Formula & Space group & System & Functional & Remark & Result \\
\hline
amorphous SiO2/HfO2 with an oxide layer of 75% Bi and 25% Ta & - & - & ML-r2SCAN & a learned potential made the glass; this method failed a lab check; the HfO2 is largely crystalline & ΔV$_T$ -0.59 V \\
Si4SnPt8 & I-4m2 & (116) surface & ML-RPBE & - & WF 4.7 eV \\